Estimates for ideal, clean interfaces

## body-centered cubic niobium (100) grown on orthorhombic tetraindium triselenide (010)
surrogate r2SCAN+rVV10 results
remark: this method failed a lab check: work of separation
W_sep: 2.04 J m⁻²

## P63/mmc Dy(0001) on P-3m1 CaZn2P2(0001)
surrogate r2SCAN+rVV10 results
remark: this method failed a lab check: work of separation
W_sep: 2.16 J m⁻²

## orthorhombic Fe3Al2Si4 (010) grown on orthorhombic dicalcium silicide (001)
surrogate r2SCAN+rVV10 results
remark: this method failed a lab check: work of separation
W_sep: 1.8 J m⁻²

## tetragonal zirconium trialuminide (101) grown on hexagonal Ti3Se4 (10-10)
surrogate r2SCAN+rVV10 results
W_sep: 1.71 J m⁻²

## B35 CoSn (20-21) grown on trigonal magnesium chloride (0001)
surrogate r2SCAN+rVV10 results
remark: this method failed a lab check: work of separation
W_sep: 0.22 J m⁻²

## P63/mcm Nb5N6(10-10) on Fm-3m HfB12(100)
surrogate r2SCAN+rVV10 results
W_sep: 4.2 J m⁻²

## bct indium (101) grown on rhombohedral RbLuO2 (10-14)
surrogate r2SCAN+rVV10 results
remark: this method failed a lab check: work of separation
W_sep: 0.61 J m⁻²

## CsCl-type YAg (111) grown on cubic cobalt aluminide (110)
surrogate r2SCAN+rVV10 results
W_sep: 2.69 J m⁻²